# Learned estimates of DFT results for materials that may not exist

[ML-DFT-r2SCAN] tetragonal Mg₁₂Ti₈Al₆Cu₉Ni₅ (P4mm): C44 = 74.0 GPa
[ML-DFT-r2SCAN] orthorhombic MgNi₂Si₂ (Cmcm): C44 = 59.4 GPa
[ML-DFT-r2SCAN] monoclinic MgTa₂Zr₃O₆ (C2/m): C44 = 117.0 GPa
[ML-DFT-r2SCAN] orthorhombic K₃Ac₃Te₄S₄ (Pmmm): C44 = 18.9 GPa
[ML-r2SCAN+rVV10] triclinic C₁₀H₈Br₂O₇V₂Sn₃ (P1̄): C44 = 9.8 GPa
[ML-r2SCAN+U] triclinic SrZnNi(PS₄)₂ (P1̄): C44 = 15.2 GPa
[ML-DFT-r2SCAN] Ni2Rh3Pt4 (C2/m): C44 = 130.0 GPa
[ML-DFT-r2SCAN] orthorhombic MgIn (Pmma): C44 = 18.1 GPa
[ML-r2SCAN+rVV10] trigonal Lu₃SeF₇ (P3m1): C44 = 31.5 GPa
[ML-DFT-r2SCAN] V2Ni3As4S11 (P-1): C44 = 24.3 GPa
[ML-DFT-r2SCAN] LaCaNi4H4 (Pmn21): C44 = 40.4 GPa
[ML-DFT-r2SCAN] tetragonal SrPdCuGe₂ (I4̄m2): C44 = 42.4 GPa
[ML-DFT-r2SCAN] Sc2NbCu9 (P4/mmm): C44 = 67.9 GPa
[ML-DFT-r2SCAN] tetragonal TaVIn₂ (P4/mmm): C44 = 83.0 GPa
[ML-DFT-r2SCAN] MgTi4Al2Sn (R-3m): C44 = 57.4 GPa
[ML-DFT-r2SCAN] orthorhombic LaNb₁₀GaW₆Au₂ (Pmn2₁): C44 = 52.2 GPa